Importantly, the ML-estimated shear wave velocity of Ca3O2 is 3.4 km/s.